silver antimonate/barium zirconate heterostructure, (001) orientation, at the in-plane lattice constant of PrScO3 by an ML model of a dielectric-dependent hybrid + SOC (remark: this method failed a lab check) => conduction-band offset (BaZrO3 minus AgSbO3) 3.35 eV
KTa0.25Nb0.75O3/barium stannate heterostructure, (001) orientation, at the in-plane lattice constant of Sr0.5Pb0.5Zr0.5Sn0.5O3 by an ML model of a dielectric-dependent hybrid + SOC (remark: this method failed a lab check) => conduction-band offset (BaSnO3 minus KTa0.25Nb0.75O3) -0.22 eV
Sr0.5Ca0.5SnO3/BaTiO3 on Ba0.5Sr0.5Sn0.25Ti0.75O3(001) by an ML model of a dielectric-dependent hybrid + SOC (remark: this method failed a lab check) => conduction-band offset (BaTiO3 minus Sr0.5Ca0.5SnO3) -0.48 eV
KNb0.25Sb0.75O3/silver tantalate heterostructure, (001) orientation, at the in-plane lattice constant of BaHf0.25Ge0.75O3 by an ML model of a dielectric-dependent hybrid + SOC (remark: this method failed a lab check) => conduction-band offset (AgTaO3 minus KNb0.25Sb0.75O3) 1.15 eV